Properties predicted by machine learning:

## Cs3Ag2PbBr9 [P-3m1]
ML-r2SCAN+rVV10 results
shear modulus μ: 11.6 GPa

## CaCo6In4 [P-6m2]
ML-r2SCAN meta-GGA results
shear modulus μ: 33.1 GPa

## As4Se3 (tetraarsenic triselenide) [R-3m]
ML-r2SCAN meta-GGA results
shear modulus μ: 20.0 GPa

## Ti2V5CuSiNiGe2 [Pmn21]
ML-r2SCAN+rVV10 results
shear modulus μ: 90 GPa

## RbUO3F [P21/m]
ML-r2SCAN+D4 results
shear modulus μ: 20.1 GPa

## CaY3ScAlCr2O9 [Immm]
ML-r2SCAN+U results
shear modulus μ: 83 GPa

## NbSiAs [P4/nmm]
ML-r2SCAN meta-GGA results
shear modulus μ: 112 GPa

## RuCoPd2P2 [P-4m2]
ML-r2SCAN meta-GGA results
shear modulus μ: 67 GPa

## F12H14N4 [P-1]
ML-r2SCAN+rVV10 results
shear modulus μ: 8.2 GPa

## Mg2TiB4 [R-3m]
ML-r2SCAN meta-GGA results
shear modulus μ: 105 GPa

## Zn15Au13 [Cmmm]
ML-r2SCAN meta-GGA results
shear modulus μ: 24.7 GPa

## CrRh3 [Pm-3m]
ML-r2SCAN meta-GGA results
shear modulus μ: 146 GPa